formula & symmetry & theory & remark & result \\
\hline
amorphous SiO2/HfO2 with an oxide layer of 50% Bi and 50% Ti & - & ML-r²SCAN & a learned potential made the glass; this method failed a lab check; the HfO2 is largely crystalline & ΔV$_{th}$ -0.402 V \\
Fm-3m LaN(100) on P21 Te2O5(001) & - & ML-r2SCAN+rVV10 & this method failed a lab check & ideal work of separation 1.34 J/m^2 \\
Sc$_{3}$Ti$_{2}$N$_{5}$ & Fm$\bar{3}$m, No. 225 & ML-r²SCAN & - & predicted bandgap 0.00 eV \\
amorphous Ca36Al34Si30 oxynitride with 6% N & - & ML-r2SCAN with HSE06's shift & a learned potential made the glass; this method failed a lab check & predicted Tauc bandgap E$_{g}$ 5.66 eV \\